Surrogate-model predictions

## Nb4O5(100) on a Ca3SnO(100) substrate
ML-predicted r2SCAN+rVV10 results
remark: this method failed a lab check: work of separation
work of separation: 1.46 J/m²

## CuAl(10-1) on a LaMg(100) substrate
ML-predicted r2SCAN+rVV10 results
work of separation: 2.72 J/m²

## MoB(001) on a RuO2(101) substrate
ML-predicted r2SCAN+rVV10 results
work of separation: 2.98 J/m²

## CuBS2(101) on a ZnP2(001) substrate
ML-predicted r2SCAN+rVV10 results
work of separation: 1.13 J/m²

## I4/mcm Mo5Ge3(101) on P63/mmc Re(0001)
ML-predicted r2SCAN+rVV10 results
work of separation: 4.74 J/m²

## Tl(0001) on top of fluorite-type CoSi2(111)
ML-predicted r2SCAN+rVV10 results
remark: this method has passed no lab check, and failed one on pairs that react
work of separation: 1.5 J/m²

## NdSb(100) on a MgO(100) substrate
ML-predicted r2SCAN+rVV10 results
remark: this method failed a lab check: work of separation
work of separation: 0.55 J/m²

## LaNi2(111) on a Hf3AlN(021) substrate
ML-predicted r2SCAN+rVV10 results
work of separation: 2.68 J/m²

## ZnGeN2(100) on a TiO2(110) [P42/mnm] substrate
ML-predicted r2SCAN+rVV10 results
work of separation: 1.4 J/m²

## Fdd2 Y3Ge5(001) on Pm-3m TbHg(100)
ML-predicted r2SCAN+rVV10 results
work of separation: 2.46 J/m²

## ZnAl2O4(100) on a ZnSb(100) substrate
ML-predicted r2SCAN+rVV10 results
work of separation: 1.24 J/m²

## PtSi(100) on a Ni3S2(10-11) substrate
ML-predicted r2SCAN+rVV10 results
work of separation: 1.65 J/m²

## Ba3Nb2O8(0001) on a GaGeTe(0001) substrate
ML-predicted r2SCAN+rVV10 results
work of separation: 0.26 J/m²

## P2/c Lu2WO6(001) on Pm-3m SrTiO3(100)
ML-predicted r2SCAN+rVV10 results
work of separation: 1.82 J/m²

## I4/mmm TiH2(101) on Pm-3m TiTc(100)
ML-predicted r2SCAN+rVV10 results
work of separation: 3.66 J/m²

## TaC(100) on a SrTiO3(100) substrate
ML-predicted r2SCAN+rVV10 results
remark: this method failed a lab check: work of separation
work of separation: 1.37 J/m²

## Cu3Au(111) on O-ended PdCoO2(0001) (delafossite structure)
ML-predicted r2SCAN+rVV10 results
remark: this method has passed no lab check, and failed one on pairs that react
work of separation: 2.51 J/m²

## Sn(101) on a Ti2O(10-10) substrate
ML-predicted r2SCAN+rVV10 results
work of separation: 3.25 J/m²

## Pr2O2Te(101) on a GdTaO4(010) substrate
ML-predicted r2SCAN+rVV10 results
work of separation: 0.74 J/m²

## Hf5Ge3(10-10) on a ZrB2(10-11) substrate
ML-predicted r2SCAN+rVV10 results
work of separation: 4.2 J/m²

## Pd2B(101) on a Cu(110) substrate
ML-predicted r2SCAN+rVV10 results
work of separation: 3.1 J/m²

## Mo3Al2C(110) on a FeCo(110) substrate
ML-predicted r2SCAN+rVV10 results
work of separation: 3.87 J/m²

## C2/m Ga2O3(100) on I-42d MgGeAs2(001)
ML-predicted r2SCAN+rVV10 results
work of separation: 0.57 J/m²

## P6/mmm ScB2(0001) on P63mc BeO(11-20)
ML-predicted r2SCAN+rVV10 results
remark: this method failed a lab check: work of separation
work of separation: 1.19 J/m²

## Si3Ge(110) [diamond structure (100)] on a Ge(100) substrate
ML-predicted r2SCAN+rVV10 results
work of separation: 1.75 J/m²

## P-6m2 LiPd(10-11) on Cmc21 Si2N2O(100)
ML-predicted r2SCAN+rVV10 results
remark: this method failed a lab check: work of separation
work of separation: 3 J/m²

## Cr(110) on a CdTe(110) substrate
ML-predicted r2SCAN+rVV10 results
remark: this method failed a lab check: work of separation
work of separation: 1.61 J/m²

## Fm-3m Pt(111) on Fm-3m Co2MnSi(110)
ML-predicted r2SCAN+rVV10 results
work of separation: 4.61 J/m²

## TaNi3(010) on a Co2FeAl(110) substrate
ML-predicted r2SCAN+rVV10 results
work of separation: 4.39 J/m²

## C2/m NbAs2(20-1) on Fm-3m Co2MnSi(111)
ML-predicted r2SCAN+rVV10 results
work of separation: 3.14 J/m²

## LaZn5(11-21) on a V2B3(010) substrate
ML-predicted r2SCAN+rVV10 results
work of separation: 3.48 J/m²

## Ti5Si4(001) on a PbTe(110) substrate
ML-predicted r2SCAN+rVV10 results
remark: this method failed a lab check: work of separation
work of separation: 1.61 J/m²